These calculated values have been blurred a little, so none is exact

[approximate HSE06] zinc-blende gallium(III) phosphide, substitutional nitrogen on the phosphorus site paired with a phosphorus monovacancy (remark: N_P–v_P can rearrange into a lower defect): (+/−) level relative to the valence band maximum = 1.43 eV